Surrogate-model predictions

crystal; space group; system; method; E_b (energy released on pairing) for As_Si^{+1} + S_C^{+2} → (As_Si-S_C)^{+3} [eV]
3C-silicon carbide; F-43m, cubic; S atom occupying a C lattice site paired with an As atom occupying a Si lattice site (SC–AsSi); estimated HSE06; -1.55